Machine-learning estimates, not calculations

surrogate HSE06 hybrid DFT run on wurtzite AlN (P63mc), Ge on Al's site next to Sb on Al's site finished: E_bind (E_F at the CBM, energy cost of separating the pair) = 0.52 eV
ML-estimated HSE06 hybrid DFT run on HfZrO4 (Pc), defect pair of a Ti dopant on a Hf site and a Sb dopant on a Hf site (Ti_Hf–Sb_Hf), atomically ordered alloy (remark: shallow levels aren't counted) finished: E_c − ε(2-/0) = 1.55 eV
surrogate HSE06 hybrid DFT run on baddeleyite-type HfO2, defect pair of a Hf self-interstitial and a Zr dopant on a Hf site (Hf_i–Zr_Hf) (remark: shallow levels aren't counted) finished: ε(2-/1-) − E_v = 5.46 eV
estimated HSE06 hybrid DFT run on hexagonal La2O3 (P-3m1), As on O's site next to interstitial vanadium (V, which isn't a vacancy) finished: E_bind (E_F at the CBM, energy cost of separating the pair) = 0.48 eV
ML-predicted HSE06 hybrid DFT run on θ-Al2O3 (C2/m), defect pair of an O vacancy defect and a C dopant on an O site (v_O–C_O) (remark: shallow levels aren't counted) finished: ε(2-/1-) − E_v = 4.97 eV
ML-predicted HSE06 hybrid DFT run on diamond cubic Si, defect pair of a substitutional P impurity and a substitutional C impurity (P_Si–C_Si) finished: E_bind ((C_Si–P_Si)^{0} formed from C_Si^{0} + P_Si^{1+} + e⁻, energy cost of separating the pair) = -0.09 eV
ML-HSE06 hybrid DFT run on 4H-SiC (P63mc), Sn on C's site next to Zn on C's site (remark: shallow levels aren't counted) finished: ε(2-/1-) − E_v = 2.19 eV
ML-HSE06 hybrid DFT run on quartz (SiO2) (P3221), defect pair of a vanadium interstitial defect and a Sc dopant on a Si site finished: E_bind (E_F at the VBM, energy cost of separating the pair) = 1.35 eV
surrogate r2SCAN meta-GGA run on β-Ga2O3 (C2/m), Ta interstitial migration, q = +4 finished: migration barrier = 1.42 eV
ML-predicted HSE06 hybrid DFT run on diamond (carbon), substitutional Mn next to substitutional N (remark: shallow levels aren't counted) finished: acceptor ionization energy (1-/0) = 4.61 eV
surrogate r2SCAN meta-GGA run on C54 TiSi2 (Fddd), v_Ti-mediated O_Ti diffusion finished: migration barrier = 4.17 eV
ML-predicted HSE06 hybrid DFT run on cubic In2O3, defect pair of a Cu interstitial defect and a Te dopant on an O site (Cu_i–Te_O) (remark: shallow levels aren't counted) finished: ε(6+/8+) − E_v = 0.21 eV
surrogate r2SCAN meta-GGA run on fcc Rh (Fm-3m), v_Rh-mediated S_Rh diffusion finished: migration barrier = 1.19 eV
ML-estimated HSE06 hybrid DFT run on cubic ZnTe, defect pair of a F interstitial defect and a Zr dopant on a Zn site (F_i–Zr_Zn) finished: E_bind (E_F at the VBM, energy cost of separating the pair) = 0.59 eV
surrogate HSE06 hybrid DFT run on rutile GeO2 (P42/mnm), Ta on Ge's site next to interstitial F finished: E_bind (neutral pair from neutral constituents, energy cost of separating the pair) = 3.5 eV
surrogate HSE06 hybrid DFT run on zircon (ZrSiO4), defect pair of an O vacancy defect and a Zn dopant on a Si site (v_O–Zn_Si) finished: E_bind (neutral pair from neutral constituents, energy cost of separating the pair) = 6.72 eV
surrogate HSE06 hybrid DFT run on rhombohedral LaAlO3 (R-3c), defect pair of a Mg dopant on an Al site and a Be dopant on an Al site (Mg_Al–Be_Al) finished: E_bind ((Be_Al–Mg_Al)^{1-} formed from Be_Al^{0} + Mg_Al^{1-}, energy cost of separating the pair) = 0.19 eV
ML-HSE06 hybrid DFT run on monoclinic ZrO2 (P21/c), defect pair of a Sn dopant on a Zr site and a Ge dopant on a Zr site (Sn_Zr–Ge_Zr) (remark: shallow levels aren't counted) finished: ε(4-/2-) − E_v = 4.46 eV
surrogate HSE06 hybrid DFT run on zinc-blende GaAs, defect pair of a Sn dopant on a Ga site and a F dopant on an As site (Sn_Ga–F_As) finished: E_bind ((F_As–Sn_Ga)^{1-} formed from F_As^{2-} + Sn_Ga^{1+}, energy cost of separating the pair) = 1.49 eV
surrogate HSE06 hybrid DFT run on cubic InP (F-43m), defect pair of a W dopant on an In site and a Sn dopant on an In site (W_In–Sn_In) (remark: shallow levels aren't counted) finished: ε(1+/2+) − E_v = 1.05 eV
ML-HSE06 hybrid DFT run on rock-salt MgO, defect pair of a Sc dopant on a Mg site and a S dopant on an O site (Sc_Mg–S_O) (remark: shallow levels aren't counted) finished: ε(0/1+) − E_v = 6.07 eV
ML-predicted HSE06 hybrid DFT run on wurtzite GaN (P63mc), vacancy of Ga next to interstitial N finished: E_bind (E_F at the CBM, energy cost of separating the pair) = 1.62 eV
surrogate r2SCAN meta-GGA run on fluorite-type CaF2 (Fm-3m), vanadium interstitial migration, q = +3 finished: migration barrier = 2.28 eV
ML-predicted r2SCAN meta-GGA run on zinc-blende GaSb (F-43m), Pt interstitial migration, q = +2 finished: migration barrier = 0.75 eV